Ti-Fe-Co compound TiFeCo<sub>4</sub> (space group F-43m); ML-r2SCAN meta-GGA; predicted band gap 0.0 eV